Formula, Symmetry, System, Method, Remark, Result
LaZn deposited on AlGaAs2(110), -, -, ML-r2SCAN with HSE06 band edges, this method failed a lab check, n-type Schottky barrier 0.73 eV
non-crystalline Si6Sb27S67 (at.%), -, -, ML-r2SCAN with HSE06's shift, a learned potential made the glass; this method failed a lab check, predicted optical band gap (Tauc) 1.95 eV
Pt, P6_3/mmc, "interstitial Pt (Pt_i) diffusion, path: the easiest", ML-r2SCAN on a learned potential's paths, -, barrier height for migration 0.71 eV
amorphous HfO2 covered by Ag3Lu, -, -, ML-r²SCAN, a learned potential made the glass, work of adhesion Wad for rigid separation 2.20 J m⁻²